Machine-learning estimates, not calculations

formula; theory; remark; ideal work of separation [J/m^2]
RuAl(110) on Cu₂O(111); surrogate r²SCAN+rVV10; this method failed a lab check: a work of adhesion's change between two substrates; 2.47
rhombohedral BaSnF₆(011̄2) with a rhombohedral LiPb(101̄1) overlayer; surrogate r²SCAN+rVV10; this method failed a lab check: work of separation; 0.94
Pt(001) on MoN-terminated MoN(112̄0); surrogate r²SCAN+rVV10; this method has passed no lab check, and failed one on pairs that react; 4.18
P63/mmc Ti3AlC2(0001) on P63/mmc MoTe2(0001); surrogate r²SCAN+rVV10; this method failed a lab check: work of separation; 2.09
cubic LuS(100) with a cubic TbZn(100) overlayer; surrogate r²SCAN+rVV10; -; 1.78
cubic Ni₃Si(111) with a tetragonal Ta₃B₂(110) overlayer; surrogate r²SCAN+rVV10; -; 4.66
cubic GaAs(100) with a trigonal Ta₂C(0001) overlayer; surrogate r²SCAN+rVV10; this method failed a lab check: work of separation; 3.12
P-3m1 ZrS2(0001) on P42/nmc HfO2(101); surrogate r²SCAN+rVV10; -; 0.48
hexagonal BaAgSb(0001) with a rhombohedral Sb(0001) overlayer; surrogate r²SCAN+rVV10; this method failed a lab check: work of separation; 0.4
Fm-3m Rh(110) on I-42d CdSnP2(110); surrogate r²SCAN+rVV10; this method failed a lab check: work of separation; 3.58
hexagonal La₁₀Si₈O₃(101̄0) with a monoclinic MoO₂(100) overlayer; surrogate r²SCAN+rVV10; -; 1.89
Fm-3m Ca(110) on Fd-3m SrPd2(111); surrogate r²SCAN+rVV10; -; 1.83
hexagonal Tb(101̄1) with a tetragonal Ta₃B₂(111) overlayer; surrogate r²SCAN+rVV10; -; 3.72
cubic YB₁₂(110) with a cubic ScB₁₂(110) overlayer; surrogate r²SCAN+rVV10; -; 6.25
cubic Au(100) with a monoclinic Ni₃Sn₄(100) overlayer; surrogate r²SCAN+rVV10; -; 2.5
P4/nmm InBi(001) on P6/mmm ZrB2(11-20); surrogate r²SCAN+rVV10; -; 1.49
Fm-3m Co2MnSi(111) on Pbcn Mo2C(111); surrogate r²SCAN+rVV10; -; 4.4
orthorhombic Ga(001) with a hexagonal MoN(101̄1) overlayer; surrogate r²SCAN+rVV10; -; 2.03
hexagonal Cd(101̄0) with a cubic LaRu₂(111) overlayer; surrogate r²SCAN+rVV10; -; 2.27
Zr(0001) on YOF(0001); surrogate r²SCAN+rVV10; this method failed a lab check: a work of adhesion's change between two substrates; 0.84
tetragonal CuBSe₂(110) with a cubic SrO(100) overlayer; surrogate r²SCAN+rVV10; -; 0.35
rhombohedral KBiS₂(101̄4) with a cubic Pd₁₆S₇(110) overlayer; surrogate r²SCAN+rVV10; this method failed a lab check: work of separation; 1.28
orthorhombic Mg₂PN₃(100) with a tetragonal TaO₂(110) overlayer; surrogate r²SCAN+rVV10; this method failed a lab check: work of separation; 1.19
cubic HfMo₂(110) with an orthorhombic Ru₂Si(100) overlayer; surrogate r²SCAN+rVV10; -; 5.77